Estimates, from a fitted model

ML-estimated formation enthalpy [eV/atom]
BiYbO3 (bismuth ytterbium oxide), -2.57
SrSb5 (strontium antimonide), -0.39
Cu17Si4 (copper silicide), -0.08
Cs0.05Zr0.95H1.96 (cesium zirconium hydride), -0.56
CuI2, -0.23
LuEu7O12 (space group I212121), -3.51
Mg3Ti, 0.01
B3Mo, -0.34
Y23C6 (yttrium carbide), -0.31
SiBi3, 0.02
ZrMg2S4 (zirconium magnesium sulfide), -1.73
LaAlCo4 intermetallic, -0.25
Tl2Cu3S4 (thallium copper sulfide), -0.28
Cd(AlH4)2, 0.04
Ag10Se2O11, -0.44
RbInSb2O7, -1.78